ThTe(110)/ZnGa(001) (P4/mmm) stack, lattice match 4; ML-r2SCAN+rVV10; work function difference (ThTe minus ZnGa) -1.8 eV
NbP(103)/Cr(110) stack; ML-r2SCAN+rVV10; work function difference (NbP minus Cr) 0.2 eV
Pm-3m SrHg(100) on P-3m1 HfTe2(0001); ML-r2SCAN+rVV10; work function difference (SrHg minus HfTe2) -1.9 eV
Fd-3m LaRh2(110) on Fm-3m Ag(110); ML-r2SCAN+rVV10; work function difference (LaRh2 minus Ag) -0.4 eV
Im-3m K(100) on Fm-3m Co2MnGe(110); ML-r2SCAN+rVV10; work function difference (K minus Co2MnGe) -2.5 eV
TiC(100)/VRh3(100) stack; ML-r2SCAN+rVV10; work function difference (TiC minus VRh3) -0.4 eV
NbB2(10-11)/FePt(101) stack; ML-r2SCAN+rVV10; work function difference (NbB2 minus FePt) -0.4 eV
HfTe2(0001)/TiAlN2(001) [rock salt (100)] stack; ML-r2SCAN+rVV10; work function difference (HfTe2 minus TiAlN2) 3.0 eV
Fm-3m Au(111) on Fm-3m NiSi2(110); ML-r2SCAN+rVV10; work function difference (Au minus NiSi2) 0.5 eV
NdSb(100)/Cr2AlC(0001) stack; ML-r2SCAN+rVV10; work function difference (NdSb minus Cr2AlC) -0.7 eV
P63/mmc Ru(10-10) on P4/mbm Hf3Si2(110), fit 3; ML-r2SCAN+rVV10; work function difference (Ru minus Hf3Si2) 0.5 eV
TiH2(101)/Cr2AlC(0001) stack; ML-r2SCAN+rVV10; work function difference (TiH2 minus Cr2AlC) -0.6 eV
Sn(100)/Nb2GaC(0001) stack; ML-r2SCAN+rVV10; work function difference (Sn minus Nb2GaC) -0.7 eV
WC(10-10)/PdCu3(110) stack; ML-r2SCAN+rVV10; work function difference (WC minus PdCu3) 1.1 eV
P6222 TaGe2(10-10) on Fm-3m Au(110), fit 4; ML-r2SCAN+rVV10; work function difference (TaGe2 minus Au) -1.1 eV
P63/mmc Mg(0001) on Pnma Fe2Ge(001); ML-r2SCAN+rVV10; work function difference (Mg minus Fe2Ge) -0.6 eV
I4/mmm In(101) on Pm-3m TmAu(110); ML-r2SCAN+rVV10; work function difference (In minus TmAu) 0.4 eV
Ru(0001)/HoTl(111) stack; ML-r2SCAN+rVV10; work function difference (Ru minus HoTl) 1.7 eV
Fe(110)/HfB2(0001) stack; ML-r2SCAN+rVV10; work function difference (Fe minus HfB2) -0.5 eV
I4/mmm In(101) on P-6m2 LiPd(10-10), fit 2; ML-r2SCAN+rVV10; work function difference (In minus LiPd) -0.6 eV
Zn(0001)/ZrC(100) stack; ML-r2SCAN+rVV10; work function difference (Zn minus ZrC) 0.1 eV
MgPd(111)/Ni3Sn4(100) stack; ML-r2SCAN+rVV10; work function difference (MgPd minus Ni3Sn4) 0.0 eV
Ta4AlC3(0001)/SrSn2As2(0001) stack; ML-r2SCAN+rVV10; work function difference (Ta4AlC3 minus SrSn2As2) 1.1 eV
P6/mmm YCu5(10-10) on Cmce Ga(111); ML-r2SCAN+rVV10; work function difference (YCu5 minus Ga) -0.5 eV
NbPd3(001)/TiSi2(001) (Fddd) stack, lattice match 4; ML-r2SCAN+rVV10; work function difference (NbPd3 minus TiSi2) 1.1 eV
ErSb(100)/HfTe2(0001) stack; ML-r2SCAN+rVV10; work function difference (ErSb minus HfTe2) -0.7 eV
Pm-3m ScRh3(100) on P21/m HfTe3(001); ML-r2SCAN+rVV10; work function difference (ScRh3 minus HfTe3) -0.1 eV
Ti2AlN(10-10)/PdAs2(100) stack; ML-r2SCAN+rVV10; work function difference (Ti2AlN minus PdAs2) -1.0 eV
Pbcn Mo2C(010) on Pm-3m TiRu(111); ML-r2SCAN+rVV10; work function difference (Mo2C minus TiRu) 0.2 eV
monoclinic MoO2(010)/Pd4S(110) stack; ML-r2SCAN+rVV10; work function difference (MoO2 minus Pd4S) 1.3 eV
Fe(100)/FeNi3(111) stack; ML-r2SCAN+rVV10; work function difference (Fe minus FeNi3) -1.1 eV
Fm-3m YSb(100) on Pm-3m TbMg(110); ML-r2SCAN+rVV10; work function difference (YSb minus TbMg) 0.3 eV